Machine-learning estimates, not calculations

compound & symmetry & case & functional & remark & result \\
\hline
wurtzite gallium(III) nitride & - & complex formed by an interstitial Cu atom and a Si-for-N substitution (Cu_i–Si_N) & ML-HSE06 & shallow levels aren't counted & (+4/+3) thermodynamic transition level above the valence band edge 0.03 eV \\
4H-silicon carbide & - & complex formed by a Sb-for-Si substitution and a B-for-C substitution (SbSi–BC) & ML-predicted HSE06 & shallow levels aren't counted & (+1/0) thermodynamic transition level above the valence band edge 0.17 eV \\
rutile stannic oxide & - & complex formed by an interstitial Mn atom and a C-for-O substitution (Mn_i–C_O) & ML-predicted HSE06 & shallow levels aren't counted & (+3/+2) thermodynamic transition level above the valence band edge 1.85 eV \\
monoclinic ZrO2 & P21/c & La on Zr's site next to Sn on Zr's site & ML-predicted HSE06 & - & pair binding energy (La_Zr[+1] + Sn_Zr[+1] ⇌ (La_Zr–Sn_Zr)[+2], energy cost of separating the pair) 0.36 eV \\
AlN & P63mc & Ti migration by the interstitial mechanism, wurtzite, charge +3 & ML-predicted r2SCAN & - & migration barrier 2.17 eV \\
baddeleyite-type hafnia & - & complex formed by an interstitial H atom and a Be-for-Hf substitution (H_i–Be_Hf) & ML-HSE06 & - & pair binding energy (Be_Hf[-2] + H_i[-1] ⇌ (Be_Hf–H_i)[-3], energy cost of separating the pair) 0.02 eV \\
rutile germania & P4_2/mnm & interstitial S (S_i) diffusion, q = 0 & ML-HSE06 & - & migration barrier 0.83 eV \\
zinc-blende aluminum arsenide & - & complex formed by a Te-for-As substitution and a Hf-for-Al substitution (TeAs–HfAl) & ML-HSE06 & - & pair binding energy (Hf_Al[0] + Te_As[+1] + e⁻ ⇌ (Hf_Al–Te_As)[0], energy cost of separating the pair) 0.36 eV \\
alpha-aluminum oxide & - & complex formed by a Zn-for-Al substitution and a Nb-for-Al substitution (ZnAl–NbAl) & ML-estimated HSE06 & - & pair binding energy (Nb_Al[-1] + Zn_Al[-1] ⇌ (Nb_Al–Zn_Al)[-2], energy cost of separating the pair) -0.25 eV \\
low quartz (silicon dioxide) & - & complex formed by an interstitial Cu atom and an As-for-O substitution (Cu_i–As_O) & ML-predicted HSE06 & - & pair binding energy (As_O[-1] + Cu_i[+1] ⇌ (As_O–Cu_i)[0], energy cost of separating the pair) 2.18 eV \\
InGaZnO4 & P2/m & Fe migration by the interstitial mechanism, ordered crystalline, charge +1 & surrogate r2SCAN & - & migration barrier 0.37 eV \\
wurtzite beryllia & P6_3mc & interstitial C (C_i) diffusion, q = +4 & ML-estimated r2SCAN & - & migration barrier 2.65 eV \\
wurtzite ZnO & P63mc & Cl on O's site next to Si on Zn's site & ML-HSE06 & - & pair binding energy (Cl_O[+1] + Si_Zn[+2] ⇌ (Cl_O–Si_Zn)[+3], energy cost of separating the pair) -1.72 eV \\
silicon-I & - & complex formed by an interstitial Fe atom and O on a lattice site (Fe_i–O_Si) & ML-predicted HSE06 & shallow levels aren't counted & (+1/0) thermodynamic transition level above the valence band edge 0.41 eV \\
ceria (CeO2) & Fm-3m & Sc on Ce's site next to Si on Ce's site & ML-HSE06 & shallow levels aren't counted & acceptor ionization energy (0/-1) 0.99 eV \\